Estimates, from a fitted model

For each compound: ML-estimated band-gap energy [eV]; ML-estimated Debye temperature [K]; ML-estimated enthalpy of formation from the elements [eV per atom]; ML-estimated average atomic volume [Å³]
MnSiC2 is 1.27, 686, 0.01, 10.4
NiPHO4 (space group Cmcm) is 4.89, 583, -1.91, 9.6
Ga2CoAs3 is 0.65, 320, -0.33, 18.9
cubic B0.95In0.05As (space group F-43m, #216) is 1.76, 599, -0.12, 14.2
Pr3Si2Se8Cl is 2.20, 224, -1.53, 26
ZnFeCu2GeS5 is 1.91, 328, -0.60, 18.8
Ba3Ca6Zn6N10 is 1.79, 364, -0.69, 17.1
Mg0.75Sr0.25O is 6.09, 651, -3.05, 11.5
Rh0.99Ga0.01I3 is 1.18, 134, -0.35, 33
MgTe3 is 0.86, 185, -0.46, 31
CoBr2O is 1.96, 181, -0.64, 22
Al0.93Ga0.07As0.559Sb0.441 is 1.61, 336, -0.42, 25
Cs2SnBr2.2Cl3.8 is 3.84, 124, -1.68, 33
CeLaO3 is 2.66, 354, -3.79, 16.3
Ge3Rb2Se8Zn is 2.27, 173, -0.72, 29
Zn3GeS is 1.24, 271, -0.26, 19.4
Ba4Y3O8Cl is 4.67, 326, -3.41, 18.7
Cu0.5Ge0.7Sn0.3Pb1.75S4 is 1.49, 203, -0.49, 24
Rb2In2SnSe6 is 1.98, 153, -0.89, 32
ordered Mg0.25Hg0.75Te is 0.42, 143, -0.36, 33
BaPrNaS3 is 3.20, 262, -2.15, 27
cubic Ru0.9Rh0.1S1.95 (space group Pa-3, #205) is 1.25, 527, -0.67, 14.7
rhombohedral NaNbP2 (space group R-3m, #166) is 1.05, 344, -0.67, 19.8
NaCuSnS3 is 1.56, 244, -0.70, 22